Rough figures, taken from calculations and perturbed at random

* monoclinic HfO2, titanium on the hafnium site next to a vacancy on the oxygen site: approximate HSE06 fixed-charge binding energy (q = +1) 1.17 eV